Properties predicted by machine learning for materials that may not exist (not first-principles results):

cadmium lead uranium oxide (Cd₂PbUO₆) (No. 225) was studied in ML-HSE06, where its reflectance R (hν < Eg) equals 0.15.

WMo3O4S4 (P3m1) was studied in ML-r2SCAN and r2SCAN+rVV10, where its reflectance R (hν < Eg) equals 0.27.

BiZn2O2(AsO4) (Pnma) was studied in ML-r2SCAN and HSE06, where its reflectance R (hν < Eg) equals 0.10.

Within ML-r²SCAN, Ba2SrPd3O6 (Fmmm) is found to have a reflectance R (hν < Eg) of 0.16.

Within ML-HSE06, NiGeF₆ (No. 148) is found to have a reflectance R (hν < Eg) of 0.039.

Within ML-r2SCAN and r2SCAN+rVV10, Si₂Sn₃C₄N₆O₃₀ (No. 9) is found to have a reflectance R (hν < Eg) of 0.054.

Within ML-HSE06, PbGdO(AsO4) (C2/m) is found to have a reflectance R (hν < Eg) of 0.11.

barium lanthanum fluoride (BaLaF₅) (No. 123) was studied in ML-HSE06, where its reflectance R (hν < Eg) equals 0.049.

Within ML-HSE06, SrFe₂Co₄O₆F₆ (No. 160) is found to have a reflectance R (hν < Eg) of 0.10.

praseodymium scandium tungsten oxide (PrScWO₆) (No. 163) was studied in ML-r²SCAN, where its reflectance R (hν < Eg) equals 0.13.

C₁₁H₁₀CrO₃ (No. 11) was studied in ML-r²SCAN, where its reflectance R (hν < Eg) equals 0.08.

Gd3CoO6 (Cmc21) was studied in ML-r2SCAN+U and HSE06, where its reflectance R (hν < Eg) equals 0.12.

ordered Mg₀.₂₅Zn₀.₇₅O (No. 31) was studied in ML-r²SCAN, where its reflectance R (hν < Eg) equals 0.10.

Within ML-r²SCAN, α-hafnium tungstate is found to have a reflectance R (hν < Eg) of 0.09.

thallium bismuth magnesium bromide (TlBiMgBr₆) (No. 2) was studied in ML-r2SCAN and r2SCAN+rVV10, where its reflectance R (hν < Eg) equals 0.11.

Sr₁₀Fe₇Bi₂W₃O₃₃ (No. 146) was studied in ML-HSE06, where its reflectance R (hν < Eg) equals 0.15.